# Predictions of a model fitted to DFT for known or invented materials

Within ML-r²SCAN+rVV10, SrCaHgP2 (Cmc21) is found to have a shear modulus of 33.4 GPa.